Estimates, from a fitted model

compound | ML-estimated lattice constant a [Å]
TmNb2Si2 [I4/mmm]: 5.034
Hg₃PFO₄ [P2₁3, no. 198]: 7.92
Mg₃InPd₂ [Fd3̄m, no. 227]: 9.36
KC₈I₃N₆ [Pm3̄m, no. 221]: 8.60
Ni₁.₆La₀.₄As [I4/mcm, no. 140]: 6.92
Ce₃Sb₄Ir₃ [I4̄3d, no. 220]: 9.58
LaTbTl [P6̄2m, no. 189]: 5.915
La2Hg [I4/mcm]: 6.99
Sn₀.₃Pb₀.₇Bi₄Te₇ [P3̄m1, no. 164]: 4.370
CuAl₁.₇Ti₀.₃Se₄ [Fd3̄m, no. 227]: 10.48
Sr₃HgN [Pm3̄m, no. 221]: 5.207
Al₄As₃ [R3̄m, no. 166]: 6.38
LaCd3Sb3 [R-3]: 5.894
Zr₀.₆Ta₀.₄AuSn [F4̄3m, no. 216]: 6.37
KIr₂ [Fd3̄m, no. 227]: 7.82
Ca₂CuSe₀.₆₂Mo₀.₃₈O₆ [I4/m, no. 87]: 7.02
Nd₂Si₅S₃ [P4/mnc, no. 128]: 6.44
Yb₅Co₃ [I4/mcm, no. 140]: 9.10
NdOs₂ [Fd3̄m, no. 227]: 7.20
Cd₃RhSc₁₀ [P6₃/mmc, no. 194]: 8.35
GeYSi [P6̄2m, no. 189]: 4.510
PrCdPO [P4/nmm, no. 129]: 4.125
Ir₀.₆₃O₂Sn₀.₃₇ [P4₂/mnm, no. 136]: 4.566
KRu₄FO₆ [P6/mmm, no. 191]: 6.65
Cs2CdNiCl6 [R-3m]: 8.08
PdSb₃Sr [I4mm, no. 107]: 6.35
Cr₂Be₂SiO₇ [P4̄2₁m, no. 113]: 7.41
Ta₃I₈ [R3̄m, no. 166]: 7.93
scandium iodide [R3̄, no. 148]: 6.89
CaNi5 [P6/mmm]: 4.776
Lu₂ZnS₄ [Fd3̄m, no. 227]: 10.70
Ni3Bi2P [R-3m]: 4.317